According to ML-HSE06 + spin-orbit coupling, GaAs0.25Sb0.75/In0.5Al0.125Ga0.375As0.8125P0.1875 on GaAs(001) (remark: this method failed a lab check) has a conduction band discontinuity ΔEc (positive if higher in In0.5Al0.125Ga0.375As0.8125P0.1875) of -0.34 eV.
According to ML-r2SCAN, CdS(000-1) contacted by Ta3Sn has a specific interface energy γi of 0.21 J/m².
According to ML-r2SCAN with hybrid band edges, the Sr0.5Hf0.5O0.91N0.39–GaN interface (remark: a learned potential made the glass; this method failed a lab check) has a conduction band discontinuity ΔEc (positive if higher in Sr0.5Hf0.5O0.91N0.39) of 1.28 eV.
According to ML-r2SCAN and r2SCAN+rVV10, Ba1 S1 Te2 in P-421m has a static εr of 17.5.